Surrogate-model predictions

ML-predicted r2SCAN+rVV10 predicts that hexagonal Zr5Si3 (10-10) deposited on cubic BP (110) (remark: this method failed a lab check: work of separation) has a work of separation of 3.59 J/m². ML-predicted r2SCAN+rVV10 predicts that P63/mmc Nb2GaC(0001) on Fm-3m CoSi2(111) has a work of separation of 4.32 J/m². ML-predicted r2SCAN+rVV10 gives Im-3m Cs(110) on P6322 Ni3N(10-11) a work of separation of 1.25 J/m². ML-predicted r2SCAN+rVV10 predicts that monoclinic NdS2 (010) deposited on orthorhombic BaTiO3 (100) has a work of separation of 1.1 J/m². ML-predicted r2SCAN+rVV10 predicts that cubic ZnS (100) deposited on tetragonal WO3 (001) has a work of separation of 1.04 J/m². ML-predicted r2SCAN+rVV10 gives cubic Au (100) deposited on cubic Li (111) a work of separation of 2.86 J/m². ML-predicted r2SCAN+rVV10 gives cubic CoGa (110) deposited on hexagonal Ti3AlC2 (0001) a work of separation of 4.46 J/m². ML-predicted r2SCAN+rVV10 gives Pm-3m NbO(100) on I4/m Hf5Te4(110) a work of separation of 1.84 J/m². ML-predicted r2SCAN+rVV10 predicts that hexagonal KSnAs (10-10) deposited on cubic CsCl (100) has a work of separation of 0.36 J/m². ML-predicted r2SCAN+rVV10 predicts that cubic PrPt2 (110) deposited on cubic SiC2N4 (110) (remark: this method failed a lab check: work of separation) has a work of separation of 1.24 J/m². ML-predicted r2SCAN+rVV10 predicts that tetragonal PdHg (101) deposited on rhombohedral KPrO2 (0001) (remark: this method failed a lab check: work of separation) has a work of separation of 0.5 J/m². ML-predicted r2SCAN+rVV10 predicts that orthorhombic TiGe2 (111) deposited on rhombohedral PtCoO2 (11-20) has a work of separation of 2.55 J/m². ML-predicted r2SCAN+rVV10 gives tetragonal Mo2B (101) deposited on cubic Nb3Sn (110) a work of separation of 5.69 J/m². ML-predicted r2SCAN+rVV10 predicts that orthorhombic Fe3Al2Si4 (010) deposited on cubic BeTe (110) (remark: this method failed a lab check: work of separation) has a work of separation of 1.17 J/m². ML-predicted r2SCAN+rVV10 gives P42/mnm Ti2N(110) on I4/mmm TiAl3(101) a work of separation of 3.77 J/m². ML-predicted r2SCAN+rVV10 predicts that monoclinic PbTi3O7 (100) deposited on cubic SrO (100) has a work of separation of 1.18 J/m². ML-predicted r2SCAN+rVV10 predicts that rhombohedral CaSnO3 (10-14) deposited on orthorhombic Bi2S3 (100) has a work of separation of 0.6 J/m². ML-predicted r2SCAN+rVV10 gives hexagonal Be (10-11) deposited on cubic TiRu (100) a work of separation of 4.4 J/m². ML-predicted r2SCAN+rVV10 predicts that orthorhombic Cs2S (100) deposited on monoclinic Ag2ZnSiO4 (010) has a work of separation of 0.51 J/m². ML-predicted r2SCAN+rVV10 predicts that P3121 BaZnO2(01-12) on P4/nmm AcOCl(001) has a work of separation of 0.94 J/m². ML-predicted r2SCAN+rVV10 gives tetragonal ZrSiS (001) deposited on tetragonal Ta2Ni (110) a work of separation of 2.92 J/m². ML-predicted r2SCAN+rVV10 gives cubic Ni (110) deposited on cubic TiC (100) a work of separation of 2.99 J/m². ML-predicted r2SCAN+rVV10 predicts that I4/mmm WSi2(001) on Fm-3m ThP(100) has a work of separation of 1.97 J/m². ML-predicted r2SCAN+rVV10 gives Pd (001) on SrSnO3 (001) (remark: this method failed a lab check: a work of adhesion's change between two substrates) a work of separation of 1.76 J/m². ML-predicted r2SCAN+rVV10 gives Pa-3 ZnSe2(110) on F-43m ScPtSb(110) a work of separation of 1.67 J/m². ML-predicted r2SCAN+rVV10 predicts that Pm-3m CuAu3(100) on P4/nmm CaHBr(001) (remark: this method failed a lab check: work of separation) has a work of separation of 0.42 J/m². ML-predicted r2SCAN+rVV10 gives tetragonal CaHI (001) deposited on SiC (100) (F-43m) a work of separation of 0.32 J/m². ML-predicted r2SCAN+rVV10 gives P63/mmc TaS2(0001) on Pnnm PtGe2(110) a work of separation of 0.67 J/m². ML-predicted r2SCAN+rVV10 gives trigonal Ta2C (01-11) deposited on tetragonal Ta5Si3 (110) a work of separation of 4.15 J/m². ML-predicted r2SCAN+rVV10 gives monoclinic NbSe3 (001) deposited on cubic Au (110) a work of separation of 1.11 J/m². ML-predicted r2SCAN+rVV10 gives hexagonal WSe2 (0001) deposited on trigonal SiO2 (10-10) a work of separation of 0.37 J/m². ML-predicted r2SCAN+rVV10 predicts that orthorhombic Cu2SnTe3 (010) deposited on tetragonal CoGa3 (001) has a work of separation of 1.49 J/m².